Formula	Symmetry	System	Functional	Remark	Result
barium metavanadate	C2/c	-	ML-DFT (r2SCAN)	-	hole mass 5.1 m_e
MgHfCu2 intermetallic	P4/mmm	-	ML-DFT (r2SCAN)	-	shear modulus 49 GPa
Tl (0001)/Mg-terminated KMgF3 (001) (cubic perovskite type) interface	-	-	ML-r²SCAN+rVV10	this method failed a lab check	work of separation 0.34 J/m²
COSe	R3m	-	ML-r²SCAN+rVV10	-	hole mass 1.91 m_e
KNaO3Se	P-3m1	-	ML-DFT (r2SCAN)	-	hole mass 4.5 m_e
Sc2CuAl3	R-3m	(11-23) surface	ML-DFT (r2SCAN)	-	work function 3.87 eV
Cs2RhTlF6	Fm-3m	-	ML-DFT (r2SCAN)	-	mean electron mass 1.80 electron masses
face-centered cubic rhodium	-	dilute Mn impurity	ML-DFT (r2SCAN)	-	heat of solution from its element -0.84 eV
ZrN contact to GaP (110)	-	-	ML-DFT (r2SCAN)	-	interface energy 1.56 J/m²
interface of PbTiO3 with Ba0.5Pb0.5Hf0.25Ti0.75O3, (001) orientation, at the in-plane lattice constant of BaSn0.25Ti0.75O3	-	-	an ML model of a dielectric-dependent hybrid+SOC	this method failed a lab check	hole barrier from the first layer into the second 0.46 eV
Ca2GeS4Sr	P21/c	fluorine substitutional on sulfur (FS)	ML-r²SCAN+rVV10 with HSE06 band edges	further charges may be stable	transition level above valence band (+1/0) 1.95 eV
Hf0.76Nb0.14Al0.1O2.02 glass	-	-	ML-r²SCAN+rVV10	a learned potential made the glass	Young's modulus 142 GPa